According to ML-r2SCAN+rVV10 with HSE06 band edges, the CaWO₄(112) (scheelite structure)–Sb(0001) interface has an electron barrier of 1.4 eV. At the ML-r2SCAN with HSE06 band edges level, the point defect Al_Hf in SnHfSi₂O₇ in C2, no. 5 (in the growth environment that most promotes this defect) (remark: further charges may be stable) shows a formation energy with Fermi level in mid gap of 0.3 eV.